Calculated results with some random noise added

approximate HSE predicts that Ga on Al's site next to Zr on Al's site in alpha-Al2O3 in R-3c has a binding energy (positive if bound) for (Ga_Al–Zr_Al)⁻¹ formed from Ga_Al⁰ + Zr_Al⁻¹ of 1.68 eV.
approximate HSE predicts that a carbon-on-nitrogen substitution complexed with a nitrogen vacancy in Si₂N₂O (disilicon dinitride oxide) in #36 (remark: C_N–v_N can rearrange into a lower defect; v_N can rearrange into a lower defect) has a binding energy (positive if bound) for (C_N–V_N)⁻² formed from C_N⁻¹ + V_N⁻¹ of -0.7 eV.